Surrogate-model predictions

With ML-estimated r²SCAN+rVV10, we obtain for Ba2CaWO6 (110)/Nb2Se9 (001) an ideal work of separation of 0.59 J/m².
With ML-estimated r²SCAN+rVV10, we obtain for Ti5Se4 (100)/GaAs (110) (remark: this method failed a lab check: work of separation) an ideal work of separation of 0.42 J/m².